Estimates, from a fitted model

Columns: ML-estimated thermal conductivity λ [W/(m K)]; ML-estimated elastic modulus [gigapascals]; ML-estimated formation enthalpy [eV/atom]; ML-estimated atomic volume [Å³]
Al3Na7Se8: 1.08, 29.5, -1.27, 25.5
BaTl2GeSb4: 0.81, 38.7, -0.31, 32.0
Co5Ge2: 14.4, 182, -0.15, 11.60
Y0.03Gd2.97GaO6: 3.03, 160, -3.45, 13.98
GeHg2 [Fm-3m]: 13.7, 33.4, 0.09, 23.0
BaSbY: 2.22, 62, -0.99, 34.9
Al5O12Sm3: 8.3, 262, -3.65, 11.13
SiSe3P [R-3]: 2.59, 36.4, -0.37, 24.3
Al5La3O12: 6.8, 203, -3.62, 12.21
Zr0.7Ti0.3PdSb: 2.44, 106, -0.81, 18.96
CaGeMgO4: 3.68, 128, -2.81, 13.04
CsAg2Cl3: 0.194, 14.8, -1.19, 28.8
InK6Sb3: 0.80, 19.3, -0.54, 39.2
GaMnTe4Tl: 0.84, 32.9, -0.37, 32.1
Sr0.26Cd0.74F2: 1.63, 81, -2.89, 13.76
Cs3FeCl6: 0.88, 17.6, -1.87, 32.6